{"compound": "BeCdS2", "space_group": "Pna21", "system": "lead atom occupying a beryllium lattice site, growth conditions giving the lowest defect formation energy", "method": "ML-r2SCAN with HSE06 band edges", "remark": "further charges may be stable", "E_form (E_F at midgap) [eV]": 1.72}
{"compound": "Na2Cd3Cu4Ge3S12", "space_group": "Pm", "system": "S on Cd's site, in the growth that favours it most", "method": "ML-r2SCAN+rVV10 with HSE06 band edges", "remark": "further charges may be stable", "E_form (E_F at midgap) [eV]": 1.69}